Surrogate-model predictions

Pnma MoGe2(001) on Pmc21 AlInN2(110) [wurtzite (10-10)]; estimated r2SCAN+rVV10 (remark: this method failed a lab check: work of separation); work per unit area to separate the interface into two free surfaces 2.09 J/m^2
orthorhombic CoB(110) on top of hexagonal Cd(0001); estimated r2SCAN+rVV10; work per unit area to separate the interface into two free surfaces 2.09 J/m^2
TiN(001)/bismite-structured Bi₂O₃(010); estimated r2SCAN+rVV10 (remark: this method failed a lab check: a work of adhesion's change between two substrates); reversible work per unit area to separate the interface into two free surfaces 0.85 J/m^2
Sc(0001)/cubic perovskite-structured KMgF₃(110); estimated r2SCAN+rVV10 (remark: this method failed a lab check: a work of adhesion's change between two substrates); reversible work per unit area to separate the interface into two free surfaces 1.14 J/m^2
tetragonal Bi₂O₂Te(101) on top of monoclinic ScTaO₄(110); estimated r2SCAN+rVV10; work per unit area to separate the interface into two free surfaces 0.77 J/m^2
cubic HfRu(100) on top of monoclinic TaON(100); estimated r2SCAN+rVV10 (remark: this method failed a lab check: work of separation); work per unit area to separate the interface into two free surfaces 3.55 J/m^2
tetragonal Sn(101) on top of rock-salt ThSe(100); estimated r2SCAN+rVV10; work per unit area to separate the interface into two free surfaces 1.47 J/m^2
Tl(0001)/paratellurite-structured TeO₂(101); estimated r2SCAN+rVV10 (remark: this method failed a lab check: a work of adhesion's change between two substrates); reversible work per unit area to separate the interface into two free surfaces 0.43 J/m^2
cubic NiAl(110) on top of orthorhombic CaZrO₃(001); estimated r2SCAN+rVV10 (remark: this method failed a lab check: work of separation); work per unit area to separate the interface into two free surfaces 1.36 J/m^2
orthorhombic OsP₂(101) on top of cubic SrF₂(110); estimated r2SCAN+rVV10; work per unit area to separate the interface into two free surfaces 0.42 J/m^2
Fm-3m TiC(100) on Pm-3m ErMg(110); estimated r2SCAN+rVV10; work per unit area to separate the interface into two free surfaces 2.63 J/m^2
cubic Si(110) on top of c-BN(110); estimated r2SCAN+rVV10; work per unit area to separate the interface into two free surfaces 1.07 J/m^2
hexagonal NiSb(0001) on top of cubic FeCo(110); estimated r2SCAN+rVV10; work per unit area to separate the interface into two free surfaces 3.5 J/m^2
bcc V(110) on top of orthorhombic Ca₂SiO₄(100); estimated r2SCAN+rVV10 (remark: this method failed a lab check: work of separation); work per unit area to separate the interface into two free surfaces 1.13 J/m^2
monoclinic Ta₆S(100) on top of B2 TiRe(110); estimated r2SCAN+rVV10; work per unit area to separate the interface into two free surfaces 4.45 J/m^2
orthorhombic V₂MoO₈(010) on top of tetragonal ZrO₂(100); estimated r2SCAN+rVV10; work per unit area to separate the interface into two free surfaces 1.4 J/m^2